Estimated by a model fitted to DFT

P6$_3$/mmc Hf(0001)/C2/m Nb$_6$C$_5$(11$\bar{1}$) stack / ML-r2SCAN+rVV10 / ideal work of separation (W$_{sep}$): 5.1 J/m^2
C2/m Ni$_3$Sn$_4$(001)/I4/mcm Mo$_2$B(001) stack / ML-r2SCAN+rVV10 / ideal work of separation (W$_{sep}$): 3.9 J/m^2
Pm$\bar{3}$m ThTe(110)/Fm$\bar{3}$m Ar(110) stack / ML-r2SCAN+rVV10 (remark: this method failed a lab check: work of separation) / ideal work of separation (W$_{sep}$): 0.2 J/m^2
Pm-3n W(111) on P63/mmc Be(0001) / ML-r2SCAN+rVV10 / ideal work of separation (W$_{sep}$): 4.7 J/m^2
Fm$\bar{3}$m ScAs(100)/I4/mcm Ta$_2$B(001) stack / ML-r2SCAN+rVV10 / ideal work of separation (W$_{sep}$): 2.5 J/m^2
P4/nmm CaHI(001) on P4/nmm AcOCl(001) / ML-r2SCAN+rVV10 / ideal work of separation (W$_{sep}$): 0.2 J/m^2
P6$_3$/mcm Zr$_5$Ge$_3$(10$\bar{1}$0)/P6/mmm YSi$_2$(10$\bar{1}$0) stack / ML-r2SCAN+rVV10 / ideal work of separation (W$_{sep}$): 3.2 J/m^2
P6$_3$/mmc Ru(10$\bar{1}$1)/Fm$\bar{3}$m GeTe(111) stack / ML-r2SCAN+rVV10 (remark: this method failed a lab check: work of separation) / ideal work of separation (W$_{sep}$): 2.8 J/m^2
Mo(110)/WSi-terminated W$_5$Si$_3$(110) / ML-r2SCAN+rVV10 (remark: this method has passed no lab check, and failed one on pairs that react) / separation work: 4.9 J/m^2
Pm$\bar{3}$m NdCd(110)/Pnma BaCO$_3$(001) stack / ML-r2SCAN+rVV10 (remark: this method failed a lab check: work of separation) / ideal work of separation (W$_{sep}$): 0.9 J/m^2
Fd$\bar{3}$m Si(111)/I4/mmm Na$_2$HgO$_2$(001) stack / ML-r2SCAN+rVV10 / ideal work of separation (W$_{sep}$): 1.8 J/m^2
Fm$\bar{3}$m Ag(100)/P6/mmm LaZn$_5$(10$\bar{1}$0) stack / ML-r2SCAN+rVV10 / ideal work of separation (W$_{sep}$): 2.1 J/m^2
P-62m Pd2Ge(10-10) on P21/c Bi2O3(010) / ML-r2SCAN+rVV10 (remark: this method failed a lab check: work of separation) / ideal work of separation (W$_{sep}$): 0.7 J/m^2
Pbam Ru$_5$Si$_3$(110)/Fd$\bar{3}$m LaRu$_2$(100) stack / ML-r2SCAN+rVV10 / ideal work of separation (W$_{sep}$): 3.9 J/m^2
P3$_2$21 SiO$_2$(01$\bar{1}$1)/Pm$\bar{3}$m Ca$_3$PN(110) stack / ML-r2SCAN+rVV10 / ideal work of separation (W$_{sep}$): 1.5 J/m^2
I4/mmm WSi$_2$(001)/P6/mmm TaB$_2$(10$\bar{1}$2) stack / ML-r2SCAN+rVV10 / ideal work of separation (W$_{sep}$): 4.1 J/m^2
Fd$\bar{3}$m LaMg$_2$(111)/P$\bar{3}$m1 Ta$_2$C(01$\bar{1}$1) stack / ML-r2SCAN+rVV10 / ideal work of separation (W$_{sep}$): 2.6 J/m^2
Cd(0001) on LaAlO3(10−14) (rhombohedral perovskite structure) / ML-r2SCAN+rVV10 (remark: this method failed a lab check: a work of adhesion's change between two substrates) / separation work: 0.6 J/m^2
Fm-3m LiF(100) on Pmc21 AlInN2(100) [wurtzite (11-20)] / ML-r2SCAN+rVV10 / ideal work of separation (W$_{sep}$): 0.7 J/m^2
P63/mmc Tm(0001) on Pmmn Ag3Sn(001) / ML-r2SCAN+rVV10 / ideal work of separation (W$_{sep}$): 2.7 J/m^2
Fm-3m InTe(111) on Pm-3m K3OI(100) / ML-r2SCAN+rVV10 (remark: this method failed a lab check: work of separation) / ideal work of separation (W$_{sep}$): 0.8 J/m^2
P63/mmc Zr2InN(0001) on I4/mmm MoSi2(001) / ML-r2SCAN+rVV10 / ideal work of separation (W$_{sep}$): 4.4 J/m^2
Fm$\bar{3}$m Au(110)/I4/mmm La$_2$O$_2$Te(103) stack / ML-r2SCAN+rVV10 (remark: this method failed a lab check: work of separation) / ideal work of separation (W$_{sep}$): 1.1 J/m^2
Fm$\bar{3}$m HoAs(100)/Cc Cu$_2$GeSe$_3$(010) stack / ML-r2SCAN+rVV10 (remark: this method failed a lab check: work of separation) / ideal work of separation (W$_{sep}$): 1 J/m^2
P4/nmm SrHBr(001)/C2/m Ga$_2$O$_3$(100) stack / ML-r2SCAN+rVV10 / ideal work of separation (W$_{sep}$): 0.3 J/m^2
Fdd2 PtF$_4$(010)/Fm$\bar{3}$m KF(100) stack / ML-r2SCAN+rVV10 / ideal work of separation (W$_{sep}$): 0.3 J/m^2
CoAl(110)/SrSnO$_3$(001) / ML-r2SCAN+rVV10 (remark: this method failed a lab check: a work of adhesion's change between two substrates) / separation work: 2.4 J/m^2
Sc(0001)/BiOCl(001) / ML-r2SCAN+rVV10 (remark: this method failed a lab check: a work of adhesion's change between two substrates) / separation work: 1.7 J/m^2
R$\bar{3}$c Fe$_2$O$_3$(0001)/Immm CsS(010) stack / ML-r2SCAN+rVV10 / ideal work of separation (W$_{sep}$): 1.1 J/m^2
Cmcm LaRh(010)/Pm$\bar{3}$m ThTe(110) stack / ML-r2SCAN+rVV10 / ideal work of separation (W$_{sep}$): 1.4 J/m^2
P6/mmm NdGa2(0001) on Pbcn W2C(101) / ML-r2SCAN+rVV10 / ideal work of separation (W$_{sep}$): 3.8 J/m^2
P6$_3$/mmc Pm(0001)/Pnnm CrB$_4$(001) stack / ML-r2SCAN+rVV10 / ideal work of separation (W$_{sep}$): 3.4 J/m^2